Estimates for ideal, clean interfaces

Compound	Method	Remark	Result
Sn(101) [I41/amd]/MnPt(110) [P4/mmm] stack	estimated r2SCAN+rVV10	-	work of separation per unit area 2.4 J m⁻²
YTaO4(−111)/Pb(001) interface	estimated r2SCAN+rVV10	this method failed a lab check: a work of adhesion's change between two substrates	interface separation energy 0.4 J m⁻²
Ni3B(011) [Pnma]/Ir2Si(001) [Pnma] stack	estimated r2SCAN+rVV10	-	work of separation per unit area 4.8 J m⁻²
TaB2(10-11) [P6/mmm]/Dy(10-11) [P63/mmc] stack	estimated r2SCAN+rVV10	-	work of separation per unit area 3.2 J m⁻²
Ag3Sn(100) [Pmmn]/NdCd(110) [Pm-3m] stack	estimated r2SCAN+rVV10	-	work of separation per unit area 1.9 J m⁻²
AgAlTe2(101) [I-42d]/Li2AgSb(110) [F-43m] stack	estimated r2SCAN+rVV10	-	work of separation per unit area 0.6 J m⁻²
Sr(0001) [P63/mmc]/Ni3Sn4(001) [C2/m] stack	estimated r2SCAN+rVV10	-	work of separation per unit area 1.7 J m⁻²
ScSi(010) [Cmcm]/La4Ti3O12(01-12) [R-3] stack	estimated r2SCAN+rVV10	this method failed a lab check: work of separation	work of separation per unit area 1.5 J m⁻²
Zn(0001) [P63/mmc]/TaSi2(0001) [P6422] stack	estimated r2SCAN+rVV10	-	work of separation per unit area 2.2 J m⁻²
P-3m1 Li2CeP2(0001) on R-3m Ca2PI(0001)	estimated r2SCAN+rVV10	-	work of separation per unit area 0.2 J m⁻²
ZrGeTe4(010) [Cmc21]/SnO2(100) [P42/mnm] stack	estimated r2SCAN+rVV10	-	work of separation per unit area 0.2 J m⁻²
TaAs(001) [I41md]/ZnF2(100) [P42/mnm] stack	estimated r2SCAN+rVV10	this method failed a lab check: work of separation	work of separation per unit area 2.7 J m⁻²
Im-3m W(110) on Pm-3m LaCd(110)	estimated r2SCAN+rVV10	-	work of separation per unit area 3 J m⁻²
Fm-3m ThP(100) on Pm-3m TiTc(100)	estimated r2SCAN+rVV10	-	work of separation per unit area 3.3 J m⁻²
LaBi(100) [Fm-3m]/ScCl3(0001) [R-3] stack	estimated r2SCAN+rVV10	this method failed a lab check: work of separation	work of separation per unit area 0.2 J m⁻²
RuIn3(101) [P42/mnm]/Y2Ti2O7(110) [Fd-3m] stack	estimated r2SCAN+rVV10	-	work of separation per unit area 1.1 J m⁻²